Learned estimates of DFT results (not calculations)

| crystal | space group | theory | result |
|---|---|---|---|
| ZnBeS2 | Pmn21 | ML-r2SCAN | energy separation between the two highest valence bands 0.057 eV |
| Ag$_{4}$Au$_{5}$In | P4/mmm, #123 | ML-r2SCAN | average sound velocity 1.35 km s⁻¹ |
| Mg4Ga2CuAgS8 | P21 | ML-r2SCAN | μ_0M_s 0.005 T |
| Ba6Sb2SN | Fm-3m | ML-r2SCAN+rVV10 | Im ε$_{inter}$ at ħω = 1.25 eV 1.04 |
| La$_{2}$Co$_{3}$Au$_{4}$ | P$\bar{1}$, #2 | ML-r2SCAN | RMS Fermi velocity 2.92 ×10⁵ m/s |
| ScFeLaP2 | I-4m2 | ML-r2SCAN | reflectance (λ = 450 nm) 40.6 % |
| SrAuY | P$\bar{6}$m2, #187 | ML-r2SCAN | ω$_{p}$,max 3.30 eV |
| CsTlMo$_{2}$O$_{8}$ | P$\bar{3}$m1, #164 | ML-r2SCAN | effective mass of electrons in the (001) plane 4.2 m₀ |